{"compound": "ScAu6Zn6", "space_group": "Immm", "method": "ML-r2SCAN", "ε2^inter(1.25 eV)": 39.4}
{"compound": "NiSrAs", "space_group": "I4_1md", "method": "ML-r2SCAN", "ε2^inter(1.25 eV)": 15.6}
{"compound": "Rh7Sr3B2", "space_group": "R-3m", "method": "ML-r2SCAN", "ε2^inter(1.25 eV)": 36.0}
{"compound": "InZnAg2", "space_group": "P4mm", "method": "ML-r2SCAN", "ε2^inter(1.25 eV)": 31.3}
{"compound": "Ni16Al8MgLi7", "space_group": "R3", "method": "ML-r2SCAN", "ε2^inter(1.25 eV)": 22.7}
{"compound": "In2ZrLa", "space_group": "Fm-3m", "method": "ML-r2SCAN", "ε2^inter(1.25 eV)": 31.3}
{"compound": "Ba6In5", "space_group": "Immm", "method": "ML-r2SCAN", "ε2^inter(1.25 eV)": 22.3}
{"compound": "CuPtBaSb2", "space_group": "P4/nmm", "method": "ML-r²SCAN+rVV10", "ε2^inter(1.25 eV)": 14.3}
{"compound": "Ni9CuGe2", "space_group": "P4/mmm", "method": "ML-r2SCAN", "ε2^inter(1.25 eV)": 51.3}
{"compound": "In4RhPt", "space_group": "C2/m", "method": "ML-r2SCAN", "ε2^inter(1.25 eV)": 22.5}
{"compound": "Ga12CrY4", "space_group": "Im-3m", "method": "ML-r2SCAN", "ε2^inter(1.25 eV)": 40.3}
{"compound": "RhCr2V3", "space_group": "P4/mmm", "method": "ML-r2SCAN", "ε2^inter(1.25 eV)": 35.1}
{"compound": "MoMnCoGe", "space_group": "F-43m", "method": "ML-r2SCAN", "ε2^inter(1.25 eV)": 20.4}
{"compound": "CaY4Mg5", "space_group": "P4/mmm", "method": "ML-r2SCAN", "ε2^inter(1.25 eV)": 20.1}
{"compound": "SnZnNb6", "space_group": "Cmmm", "method": "ML-r2SCAN", "ε2^inter(1.25 eV)": 40.8}
{"compound": "FeNi18PdRuO26", "space_group": "P312", "method": "ML-r²SCAN+U", "ε2^inter(1.25 eV)": 2.28}